Surrogate-model predictions

ML-predicted r2SCAN+rVV10 gives Fm-3m Pt(110) on Pnma NaMgF3(001) (remark: this method failed a lab check: work of separation) a W<sub>sep</sub> of 0.68 J/m^2.

ML-predicted r2SCAN+rVV10 gives a film of Co<sub>2</sub>FeAl(110) on Ag<sub>2</sub>O(110) (remark: this method failed a lab check: work of separation) a W<sub>sep</sub> of 2.67 J/m^2.

ML-predicted r2SCAN+rVV10 predicts that a film of Bi<sub>4</sub>Se<sub>3</sub>(0001) on SiO<sub>2</sub>(110) (I-42d) (remark: this method failed a lab check: work of separation) has a W<sub>sep</sub> of 0.68 J/m^2.

ML-predicted r2SCAN+rVV10 gives a film of LaRu<sub>2</sub>(110) on B<sub>6</sub>O(01-12) (remark: this method failed a lab check: work of separation) a W<sub>sep</sub> of 3.56 J/m^2.

ML-predicted r2SCAN+rVV10 gives P-421c Pd4S(100) on R-3m Sr3V2O8(01-12) (remark: this method failed a lab check: work of separation) a W<sub>sep</sub> of 1.06 J/m^2.

ML-predicted r2SCAN+rVV10 predicts that a film of InS(010) on P(010) has a W<sub>sep</sub> of 0.25 J/m^2.

ML-predicted r2SCAN+rVV10 gives a film of Nb<sub>3</sub>Al<sub>2</sub>C(110) on SrHg(110) a W<sub>sep</sub> of 2.05 J/m^2.

ML-predicted r2SCAN+rVV10 gives Cmcm Pd3S(001) on Pa-3 ZnSe2(110) (remark: this method failed a lab check: work of separation) a W<sub>sep</sub> of 1.67 J/m^2.

ML-predicted r2SCAN+rVV10 gives a film of TbVO<sub>4</sub>(100) on Xe(110) a W<sub>sep</sub> of 0.18 J/m^2.

ML-predicted r2SCAN+rVV10 predicts that a film of AgAlTe<sub>2</sub>(110) on IrF<sub>3</sub>(10-14) has a W<sub>sep</sub> of 2.08 J/m^2.

ML-predicted r2SCAN+rVV10 predicts that a film of TiRe(100) on InBr(010) (remark: this method failed a lab check: work of separation) has a W<sub>sep</sub> of 1.63 J/m^2.

ML-predicted r2SCAN+rVV10 gives the CaMoO<sub>4</sub>(001) (scheelite type)/Cu(111) interface (remark: this method failed a lab check: a work of adhesion's change between two substrates) a W<sub>sep</sub> of 0.6 J/m^2.